ScTiPt2Rh2Hf2 (space group P-4m2) by ML-r2SCAN → interband ε2 (0.75 eV) 37
Pd2O3 (space group Cmmm) by ML-r2SCAN → interband ε2 (0.75 eV) 11
AgSn4Se5 (space group I4/mmm) by ML-r2SCAN+rVV10 → interband ε2 (0.75 eV) 14
Th6In7 (space group Pbam) by ML-r2SCAN → interband ε2 (0.75 eV) 70
ZrSiGa (space group P-62c) by ML-r2SCAN → interband ε2 (0.75 eV) 37
CaPt3Au2 (space group P6/mmm) by ML-r2SCAN → interband ε2 (0.75 eV) 33
Pt3Tl2S2 (space group R-3m) by ML-r2SCAN → interband ε2 (0.75 eV) 31
Y2V4Hg6Mo3 (space group Cmmm) by ML-r2SCAN → interband ε2 (0.75 eV) 44